{"formula": "Ba2Zn3Si3Sn8", "sg": "P1", "xc": "ML-r²SCAN", "cohesive energy per atom with spin-orbit coupling (SOC) [eV per atom]": 3.09}
{"formula": "trigonal AlO₆SbSn", "sg": "P3̄1c, no. 163", "xc": "ML-r²SCAN", "cohesive energy per atom with spin-orbit coupling (SOC) [eV per atom]": 5.04}
{"formula": "Sm2Pt4Ga3Bi", "sg": "P-4m2", "xc": "ML-r²SCAN", "cohesive energy per atom with spin-orbit coupling (SOC) [eV per atom]": 4.76}
{"formula": "tetragonal Ca₂IrNi₃Zn₄", "sg": "P4̄m2, no. 115", "xc": "ML-r²SCAN", "cohesive energy per atom with spin-orbit coupling (SOC) [eV per atom]": 3.27}
{"formula": "hexagonal AuBaGd", "sg": "P6₃/mmc, no. 194", "xc": "ML-r²SCAN", "cohesive energy per atom with spin-orbit coupling (SOC) [eV per atom]": 3.67}
{"formula": "orthorhombic AlF₁₅Fr₂Rb₂S₂", "sg": "Imm2, no. 44", "xc": "ML-r²SCAN", "cohesive energy per atom with spin-orbit coupling (SOC) [eV per atom]": 3.89}
{"formula": "tetragonal Fe₂HfMg₂Rh₅", "sg": "P4/mbm, no. 127", "xc": "ML-r²SCAN", "cohesive energy per atom with spin-orbit coupling (SOC) [eV per atom]": 5.03}
{"formula": "monoclinic AsGe₃Sb₂Y₆", "sg": "C2/m, no. 12", "xc": "ML-r²SCAN", "cohesive energy per atom with spin-orbit coupling (SOC) [eV per atom]": 4.92}
{"formula": "monoclinic Sn₃Sr₂W", "sg": "Cm, no. 8", "xc": "ML-r²SCAN", "cohesive energy per atom with spin-orbit coupling (SOC) [eV per atom]": 3.57}
{"formula": "tetragonal Ge₂Pt₉Sn", "sg": "P4/mmm, no. 123", "xc": "ML-r²SCAN", "cohesive energy per atom with spin-orbit coupling (SOC) [eV per atom]": 5.03}
{"formula": "orthorhombic AuB₁₂Co₈Lu₃Rh₃", "sg": "Pbam, no. 55", "xc": "ML-r²SCAN", "cohesive energy per atom with spin-orbit coupling (SOC) [eV per atom]": 5.80}
{"formula": "orthorhombic PrSe₃Yb", "sg": "Cmcm, no. 63", "xc": "ML-r2SCAN+rVV10", "cohesive energy per atom with spin-orbit coupling (SOC) [eV per atom]": 4.96}
{"formula": "tetragonal CaGa₃La₂Ni₄", "sg": "P4̄m2, no. 115", "xc": "ML-r²SCAN", "cohesive energy per atom with spin-orbit coupling (SOC) [eV per atom]": 4.08}
{"formula": "tetragonal CuGe₂IrY", "sg": "I4̄m2, no. 119", "xc": "ML-r²SCAN", "cohesive energy per atom with spin-orbit coupling (SOC) [eV per atom]": 5.00}
{"formula": "tetragonal As₃CuPt₄Y₂", "sg": "P4̄m2, no. 115", "xc": "ML-r²SCAN", "cohesive energy per atom with spin-orbit coupling (SOC) [eV per atom]": 4.99}
{"formula": "tetragonal Au₄Sn", "sg": "I4/mmm, no. 139", "xc": "ML-r²SCAN", "cohesive energy per atom with spin-orbit coupling (SOC) [eV per atom]": 3.49}
{"formula": "Y2ZnPd3Sn4", "sg": "P-4m2", "xc": "ML-r²SCAN", "cohesive energy per atom with spin-orbit coupling (SOC) [eV per atom]": 4.07}
{"formula": "Mg5RhAu6", "sg": "Immm", "xc": "ML-r²SCAN", "cohesive energy per atom with spin-orbit coupling (SOC) [eV per atom]": 3.45}
{"formula": "orthorhombic FNbO₅Tl₂", "sg": "Pca2₁, no. 29", "xc": "ML-r²SCAN", "cohesive energy per atom with spin-orbit coupling (SOC) [eV per atom]": 4.55}
{"formula": "SnW2O6", "sg": "P-31m", "xc": "ML-r²SCAN", "cohesive energy per atom with spin-orbit coupling (SOC) [eV per atom]": 5.87}
{"formula": "rhombohedral Al₇Mg₆", "sg": "R3̄m, no. 166", "xc": "ML-r²SCAN", "cohesive energy per atom with spin-orbit coupling (SOC) [eV per atom]": 2.69}
{"formula": "orthorhombic Ir₆ScY₅", "sg": "Cmmm, no. 65", "xc": "ML-r²SCAN", "cohesive energy per atom with spin-orbit coupling (SOC) [eV per atom]": 6.09}
{"formula": "monoclinic F₇SnYb", "sg": "P2₁, no. 4", "xc": "ML-r²SCAN", "cohesive energy per atom with spin-orbit coupling (SOC) [eV per atom]": 4.66}
{"formula": "Y6RhSe5", "sg": "C2/m", "xc": "ML-r²SCAN", "cohesive energy per atom with spin-orbit coupling (SOC) [eV per atom]": 5.36}
{"formula": "tetragonal Co₂Sb₂Y", "sg": "I4/mmm, no. 139", "xc": "ML-r²SCAN", "cohesive energy per atom with spin-orbit coupling (SOC) [eV per atom]": 4.03}
{"formula": "hexagonal F₁₆SSb₄Se", "sg": "P6̄, no. 174", "xc": "ML-r2SCAN+rVV10", "cohesive energy per atom with spin-orbit coupling (SOC) [eV per atom]": 3.57}
{"formula": "cubic Cl₆Cs₂RbSb", "sg": "Fm3̄m, no. 225", "xc": "ML-r2SCAN+rVV10", "cohesive energy per atom with spin-orbit coupling (SOC) [eV per atom]": 3.12}
{"formula": "Gd4Bi3", "sg": "I-43d", "xc": "ML-r²SCAN", "cohesive energy per atom with spin-orbit coupling (SOC) [eV per atom]": 4.00}
{"formula": "trigonal O₆RaRhTe", "sg": "P312, no. 149", "xc": "ML-r²SCAN", "cohesive energy per atom with spin-orbit coupling (SOC) [eV per atom]": 4.43}
{"formula": "orthorhombic Ir₂Mg₄Pd", "sg": "Pccm, no. 49", "xc": "ML-r²SCAN", "cohesive energy per atom with spin-orbit coupling (SOC) [eV per atom]": 3.78}
{"formula": "Y2AuSi2", "sg": "P4/mbm", "xc": "ML-r²SCAN", "cohesive energy per atom with spin-orbit coupling (SOC) [eV per atom]": 5.03}
{"formula": "cubic NSn₂Ti₆", "sg": "Fm3̄m, no. 225", "xc": "ML-r²SCAN", "cohesive energy per atom with spin-orbit coupling (SOC) [eV per atom]": 4.98}